Y$_{4}$Te$_{4}$S [I4/m] by ML-r2SCAN -> average sound velocity 2.63 km/s